formula	space group	system	theory	remark	result
MgSc2SiO6	P2_1/c, no. 14	(010) facet, from the bulk band edges	ML-r2SCAN	-	ionization potential 7.28 eV
Mn2NbO3(PO4)	Cm, no. 8	at T = 300 K	ML-r2SCAN+U	-	isotopically pure lattice thermal conductivity 2.43 W/(m K)
tetragonal CaMoO4(001) covered by tetragonal MgF2(100)	-	-	ML-r2SCAN+rVV10 with HSE06 band edges	-	valence offset (film less substrate) -2.27 eV
Sr0.5Ca0.5SnO3/Y0.5Bi0.5Al0.25Sc0.75O3 heterojunction, pseudomorphic on BiInO3(001)	-	-	an ML model of a dielectric-dependent hybrid+SOC	this method failed a lab check	hole barrier from the first layer into the second -1.41 eV
La2CoN3	C2/c, no. 15	-	ML-r2SCAN+rVV10	-	shear modulus 66 GPa
Sr2AuN	R-3m	-	ML-r2SCAN	without LO-TO splitting	highest zone-center phonon 370 cm-1
CaCuP	P6_3/mmc, no. 194	O incorporated on the P sublattice, at the allowed chemical potentials that minimize its formation energy	ML-r2SCAN with HSE06 band edges	further charges may be stable	formation energy with Fermi level in mid gap 3.58 eV
MnPt4	R-3m, no. 166	-	ML-r2SCAN	-	bulk modulus 231 GPa
zinc gallium telluride	I-4, no. 82	-	ML-r2SCAN	-	static dielectric constant 11.5
Li6Pu2O7	R-3	-	ML-r2SCAN	-	estimated band gap 1.06 eV
Ca2MnB10	Pbam	-	ML-r2SCAN	-	resistivity at 300 K 50 μΩ cm
C8H9N3O3	Cmc2_1, no. 36	-	ML-r2SCAN+rVV10	-	formation energy -0.23 eV/atom
HfCoSb	F-43m	at 300 K	ML-r2SCAN	-	isotopically pure lattice thermal conductivity 23.7 W/(m K)
K6MnS4	P6_3mc, no. 186	(11-20) facet, from the bulk band edges	ML-r2SCAN+rVV10	-	ionization potential 2.34 eV
R-3m LiCoO2(10-14) on I-42m Cu2WS4(001), fit 2	-	-	ML-r2SCAN+rVV10 with HSE06 band edges	-	valence offset (film less substrate) 0.03 eV
LuInO3	Pnma	-	ML-HSE06	-	estimated band gap 4.04 eV
europium(II) borohydride	Pbcn, no. 60	-	ML-r2SCAN	without LO-TO splitting	highest zone-center phonon 2581 cm-1
barium metaniobate	Pbam, no. 55	W incorporated on the Nb sublattice	ML-r2SCAN with HSE06 band edges	further charges may be stable	transition level above valence band (+1/0) 3.58 eV
amorphous zinc indium gallium tin oxide (In/(Zn+In+Ga+Sn) = 0.11, Ga/(Zn+In+Ga+Sn) = 0.06, Sn/(Zn+In+Ga+Sn) = 0.05)	-	-	ML-r2SCAN+rVV10	a learned potential made the glass	density 5.81 g/cm³
MgPd2Sn2	Pmmn, no. 59	(101) facet	ML-r2SCAN	-	work function 4.21 eV
Ca4InTaO8	Cmmm	(101) surface	ML-r2SCAN	-	ionization potential 4.87 eV
YIr6B4	P6/mmm	-	ML-r2SCAN, quasi-harmonic to first order	-	mean linear thermal expansion at 300 K by r2SCAN 6.1 10⁻⁶/K
In3GaO6	Ia-3, no. 206	Ba incorporated on the Ga sublattice	ML-HSE06	further charges may be stable	transition level above valence band (+1/0) 0.65 eV
fcc Ag(110)/monoclinic HfS3(001) contact	-	-	ML-r2SCAN+rVV10 with HSE06 band edges	this method failed a lab check	electron barrier 0.24 eV